Calculated results with some random noise added

At the approximate HSE06 level, the H-N pair (H_i–N_C) in beta-silicon carbide shows a transition level below conduction band (+2/0) of 0.95 eV.

At the approximate HSE06 level, the vacancy-Zr pair (Vac_O–Zr_Hf) in monoclinic hafnium oxide shows a transition level above valence band (0/-1) of 5.14 eV.

According to approximate HSE06, the Sn-N pair (Sn_Si–N_O) in α-quartz silica (remark: the host may rearrange around N_O–Sn_Si(+3); N_O–Sn_Si(+3) may not be converged; the host may rearrange around N_O–Sn_Si(+2)) has a transition level above valence band (+3/+2) of -0.05 eV.